Rough figures, taken from calculations and perturbed at random

- gallium(III) nitride (GaN), manganese–fluorine defect pair (Mn_{Ga}–F_{N}): approximate HSE06 E_bind (p-type limit, EF = Ev, > 0 is attractive) -0.88 eV
- monoclinic HZO (HfZrO4) [Pc, no. 7], tungsten–strontium defect pair (W_{Hf}–Sr_{Hf}), an ordered alloy: approximate HSE06 E_bind ((Sr_{Hf}–W_{Hf})′′′ formed from Sr_{Hf}′′ + W_{Hf}′, > 0 is attractive) -0.43 eV
- aluminum nitride (AlN), yttrium–boron defect pair (Y_{Al}–B_{Al}): approximate HSE06 E_bind ((B_{Al}–Y_{Al})× formed from B_{Al}× + Y_{Al}×, > 0 is attractive) 0.61 eV
- 4H-silicon carbide, arsenic–aluminum defect pair (As_{Si}–Al_{Si}): approximate HSE06 E_bind (n-type limit, EF = Ec, > 0 is attractive) 0.56 eV
- beta-gallium(III) oxide, sulfur–lithium defect pair (S_{O}–Li_{Ga}): approximate HSE06 (remark: Li_Ga–S_O(+6) may not be converged; S_O(+4) may not be converged; the host may rearrange around S_O(+4)) E_bind (Fermi level at the host's own trapped hole's level, > 0 is attractive) 5.63 eV
- monoclinic ZrO2 [P21/c], F on O's site next to Sr on Zr's site: approximate HSE06 (remark: the host may rearrange around F_O–Sr_Zr(+1); the host may rearrange around Sr_Zr(0)) E_bind ((F_{O}–Sr_{Zr})• formed from F_{O}• + Sr_{Zr}×, > 0 is attractive) 0.68 eV
- monoclinic hafnia, nitrogen–lutetium defect pair (N_{O}–Lu_{Hf}): approximate HSE06 (remark: the host may rearrange around Lu_Hf–N_O(+3)) E_bind ((Lu_{Hf}–N_{O})••• formed from Lu_{Hf}′ + N_{O}••••, > 0 is attractive) 1.51 eV
- magnesia (MgO), boron–aluminum defect pair (B_{Mg}–Al_{Mg}): approximate HSE06 (remark: Al_Mg–B_Mg can rearrange into a lower defect) E_bind ((Al_{Mg}–B_{Mg})•• formed from Al_{Mg}• + B_{Mg}•, > 0 is attractive) 0.13 eV
- cubic zinc sulphide, vacancy–aluminum defect pair (V_{Zn}–Al_{Zn}): approximate HSE06 (remark: the host may rearrange around Al_Zn–v_Zn(+1); the host may rearrange around v_Zn(+1)) E_bind (p-type limit, EF = Ev, > 0 is attractive) 0.5 eV
- α-aluminum oxide [R-3c, no. 167], copper–carbon defect pair (Cu_{i}–C_{O}): approximate HSE06 (remark: C_O–Cu_i(+8) may not be converged; C_O(+6) may not be converged; a level of C_O–Cu_i may be missing) E_bind ((C_{O}–Cu_{i})•••••••• formed from C_{O}•••••• + Cu_{i}••, > 0 is attractive) -2.87 eV
- romarchite (stannous oxide), potassium–indium defect pair (K_{Sn}–In_{Sn}): approximate HSE06 E_bind (neutral pair from neutral constituents, > 0 is attractive) 0.12 eV
- zinc-blende SiGe [F-43m, no. 216], vacancy–carbon defect pair (V_{Si}–C_{Si}), an ordered alloy: approximate HSE06 (remark: C_Si–v_Si can rearrange into a lower defect; C_Si(0) can rearrange into a lower defect) E_bind (EF = Ev + Eg/2, > 0 is attractive) 0.09 eV